Zn₂BaSi₂O₇ (Cmcm, #63), Sc at the Ba position, growth conditions giving the lowest defect formation energy by ML-r²SCAN with HSE06 band edges (remark: further charges may be stable) -> defect formation enthalpy with the Fermi energy at midgap 1.64 eV
Si₂₂BAsO₄₈ (C2, #5), vacancy on the O sublattice, growth conditions giving the lowest defect formation energy by ML-r²SCAN with HSE06 band edges (remark: further charges may be stable) -> defect formation enthalpy with the Fermi energy at midgap 1.89 eV
Sc₂SiO₅ (P2₁/c, #14), Ni in an interstitial position by an ML model of the study of a defect (r²SCAN, against HSE06's band edges) (remark: further charges may be stable) -> mid-gap defect formation energy in the most favourable chemical-potential limit 2.58 eV
cadmium arsenide CdAs₂ (I4₁22, #98), O at the As position, growth conditions giving the lowest defect formation energy by ML-r²SCAN+rVV10 with HSE06 band edges (remark: further charges may be stable) -> defect formation enthalpy with the Fermi energy at midgap 1.63 eV
bismuth tantalum oxide Bi₄Ta₂O₁₁ (P1̄, #2), Mg at the Bi position, growth conditions giving the lowest defect formation energy by ML-r²SCAN with HSE06 band edges (remark: further charges may be stable) -> defect formation enthalpy with the Fermi energy at midgap 0.75 eV
La2MgO2Se2 (P-4m2), P on Se's site by an ML model of the study of a defect (r²SCAN, against HSE06's band edges) (remark: further charges may be stable) -> mid-gap defect formation energy in the most favourable chemical-potential limit 0.78 eV
magnesium aluminum zinc sulfide Mg₂Al₂Zn₄S₉ (I4̄, #82), Ga at the Zn position, growth conditions giving the lowest defect formation energy by ML-r²SCAN with HSE06 band edges (remark: further charges may be stable) -> defect formation enthalpy with the Fermi energy at midgap -0.16 eV
SnZnAg₂Te₂S₂ (C2, #5), F at the Te position by an ML model of the study of a defect (r²SCAN+rVV10, against HSE06's band edges) (remark: further charges may be stable) -> mid-gap defect formation energy in the most favourable chemical-potential limit 1.29 eV
cadmium zinc oxide Cd₃ZnO₄ (R3̄m, #166), native O interstitial, growth conditions giving the lowest defect formation energy by ML-r²SCAN with HSE06 band edges (remark: further charges may be stable) -> defect formation enthalpy with the Fermi energy at midgap 2.25 eV
Sr3GaN3 (P63/m), Eu on Sr's site, in the growth that favours it most by ML-r²SCAN with HSE06 band edges (remark: further charges may be stable) -> defect formation enthalpy with the Fermi energy at midgap -0.01 eV
rubidium antimonide Rb₃Sb (P6₃/mmc, #194), H in an interstitial position, growth conditions giving the lowest defect formation energy by ML-r²SCAN+rVV10 with HSE06 band edges (remark: further charges may be stable) -> defect formation enthalpy with the Fermi energy at midgap 0.71 eV
gallium aluminum nitride GaAl₃N₄ (Pmn2₁, #31), Cd at the Al position, growth conditions giving the lowest defect formation energy by ML-r²SCAN with HSE06 band edges (remark: further charges may be stable) -> defect formation enthalpy with the Fermi energy at midgap 2.86 eV
magnesium molybdenum oxide MgMo₂O₇ (P2₁/c, #14), Li in an interstitial position by an ML model of the study of a defect (r²SCAN, against HSE06's band edges, with one trapped carrier's self-interaction removed) (remark: further charges may be stable) -> mid-gap defect formation energy in the most favourable chemical-potential limit -0.01 eV
ZrO2 (Pca21), Mo on Zr's site, in the growth that favours it most by ML-r²SCAN with HSE06 band edges (remark: further charges may be stable) -> defect formation enthalpy with the Fermi energy at midgap 0.80 eV
Ga₂Cu₂SeTe₃ (C2, #5), vacancy on the Te sublattice, growth conditions giving the lowest defect formation energy by ML-r²SCAN with HSE06 band edges (remark: further charges may be stable) -> defect formation enthalpy with the Fermi energy at midgap 2.16 eV
bismuth protactinium oxide BiPaO₄ (P1̄, #2), H in an interstitial position by an ML model of the study of a defect (r²SCAN, against HSE06's band edges) (remark: further charges may be stable) -> mid-gap defect formation energy in the most favourable chemical-potential limit 0.42 eV